# Approximate values from a learned model for known or invented materials

We ran ML-r2SCAN+rVV10 on amorphous Hf51Zr49 oxynitride with 15% N (remark: a learned potential made the glass) and found that its formation energy is -3.37 eV/atom.

When a-Sr$_{0.5}$La$_{0.5}$O$_{1.25}$ is calculated with ML-r2SCAN+rVV10 (remark: a learned potential made the glass), the formation energy is -3.28 eV/atom.

We ran ML-r2SCAN+rVV10 on a-P$_{0.32}$Te$_{0.32}$Ge$_{0.18}$Si$_{0.18}$ (remark: a learned potential made the glass) and found that its formation energy is 0.05 eV/atom.

When Ni$_{0.42}$B$_{0.39}$Zr$_{0.19}$ metallic glass is calculated with ML-r²SCAN (remark: a learned potential made the glass), the formation energy is -0.38 eV/atom.